Crystal & Symmetry & Case & Method & Remark & Result \\
\hline
Sr2CoPaO6 & Fm-3m & at 300 K & ML-r2SCAN+U & - & median phonon scattering time for heat-carrying modes 1.4 ps \\
CuCd$_5$O$_6$ & No. 12 & - & ML-r2SCAN and HSE06 & - & electronic polarisability 20 Å³ per formula unit \\
interface between CoAl (110) and Y$_2$Si$_2$O$_7$ (110) (thortveitite structure) & - & - & ML-r2SCAN+rVV10 & - & interfacial separation 2.1 Å \\
Cd$_7$NaSb$_2$O$_2$ & No. 139 & - & ML-r2SCAN+rVV10 & - & transverse speed of sound 1.6 km/s \\
Na$_2$ScGa$_2$Cu$_2$Te$_5$ & No. 2 & - & ML-r2SCAN & - & electronic polarisability 51 Å³ per formula unit \\
Ta$_5$Al$_8$Ni$_{15}$As$_{12}$ & No. 33 & - & ML-r2SCAN & - & incompressibility K 157 GPa \\
ScRh$_2$ & No. 227 & - & ML-r2SCAN & - & unscreened intraband plasma energy 3.9 eV \\
ordered HgTe$_{0.75}$Se$_{0.25}$ & No. 115 & - & ML-r2SCAN+rVV10 & - & interband ε$_2$ at 1.25 eV 5.1 \\
Ti$_3$Ni$_2$Ge$_3$O$_{12}$ & No. 148 & - & ML-r2SCAN+U & - & valence-band hole effective mass within the ab plane 7 m₀ \\
MgMnP$_2$O$_7$ & No. 5 & 300 K & ML-r2SCAN+U & - & isochoric heat capacity Cv 2.4 MJ/(m³ K) \\
Ta$_{0.39}$Mg$_{0.32}$P$_{0.18}$Ti$_{0.11}$O$_{1.96}$ glass & - & - & ML-r2SCAN with HSE06's shift & a learned potential made the glass; this method failed a lab check & refractive index at 633 nm 1.90 \\
Ca$_2$OSe & No. 129 & - & ML-r2SCAN+rVV10 & - & m$_e$* (∥ ab) 0.4 m₀ \\
Ca$_4$FeMn$_5$ & No. 123 & - & ML-r2SCAN & - & unscreened intraband plasma energy 2.4 eV \\
PaO(TaO$_4$) & No. 15 & - & ML-r2SCAN shifted to the HSE06 gap+SOC & - & long-wavelength refractive-index anisotropy 0.13 \\
SmGaO$_3$ & No. 62 & - & ML-r2SCAN & - & 44 component of the elastic stiffness tensor in Voigt notation 108 GPa \\
Cs$_5$FBr$_4$ & No. 139 & - & ML-r2SCAN shifted to the HSE06 gap+SOC & - & long-wavelength index of refraction 1.6 \\